Machine-learning estimates for materials that may not exist (not calculations)

Compound	Symmetry	Theory	sum of IR intensities [km/mol]
sodium metaniobate (NaNbO3)	Pnma, no. 62	ML-r2SCAN+U and HSE06	10161
Ba2Cu4HgGeS8	P21/c	ML-r²SCAN	3634
ZnSrBaSb2	Cmc21, no. 36	ML-r2SCAN+rVV10 and r2SCAN	890
La7Mo7O30	C2	ML-r²SCAN	37640
InCoAg2F7	Imma, no. 74	ML-r2SCAN+U and HSE06	2115
RhRb2F6	P-3m1, no. 164	ML-r2SCAN and HSE06	1562
LiSr3RuO6	R-3c	ML-r2SCAN and HSE06	9268
Cu2SiO4	P42/mcm, no. 132	ML-r2SCAN+U and HSE06	4342